Within ML-r²SCAN+rVV10 with HSE06 band edges, the Bi(0001)/LaAlO$_3$(11$\bar{2}$0) interface is found to have an n-type barrier height of 1.85 eV.
Within an ML model of a dielectric-dependent hybrid with spin–orbit coupling, the Ca$_{0.5}$Sr$_{0.5}$TiO$_3$/KTaO$_3$ heterojunction (substrate: SrTiO$_3$(001)) (remark: this method failed a lab check) is found to have a valence band offset of Sr$_{0.5}$Ca$_{0.5}$TiO$_3$ with respect to KTaO$_3$ of 0.43 eV.